Ba4YAlSb4S13 (space group C2/c) was studied in an ML model of an optimally tuned hybrid with spin-orbit coupling, where its predicted electronic band gap equals 3.0 eV.

Hg0.5Mg0.5Se0.75Te0.25/InAs on InP(001) was studied in ML-HSE06 + spin-orbit coupling (remark: this method failed a lab check), where its valence band offset of Hg₀.₅Mg₀.₅Se₀.₇₅Te₀.₂₅ with respect to InAs equals -0.5 eV.

Within ML-r2SCAN with HSE06 band edges, AlP (001) covered by VGe₂ (remark: this method failed a lab check) is found to have an electron injection barrier of 0.7 eV.

Within ML-r²SCAN, KVO₂(SeO₄)·3H₂O (space group P2₁, No. 4) is found to have an electron band mass of 6 mₑ.

CaRh₂Mn₃ (space group Cmcm, No. 63) was studied in ML-r²SCAN, where its plasma energy ħω_p equals 2.4 eV.

Sc₅MnAlCu₅Pd₁₄ (space group P3̄m1, No. 164) was studied in ML-r²SCAN, where its plasma energy ħω_p equals 3.5 eV.

Within ML-HSE06 + spin-orbit coupling, the Ga₀.₁₈₇₅In₀.₈₁₂₅As/In₀.₅Al₀.₅As₀.₂₅P₀.₇₅ heterojunction on a (001) AlP substrate (remark: this method failed a lab check) is found to have a conduction band offset of In₀.₅Al₀.₅As₀.₂₅P₀.₇₅ with respect to In₀.₈₁₂₅Ga₀.₁₈₇₅As of 0.5 eV.

Within ML-r²SCAN, ordered Cs₀.₅Na₀.₅ReO₄ (space group P3̄m1, No. 164) is found to have a m_h* of 7 mₑ.